# A fitted model's guesses for real and hypothetical materials (not calculations)

We ran ML-r2SCAN on the (100) surface of MgRuRhGe (F-43m) and found that its work function is 3.85 eV.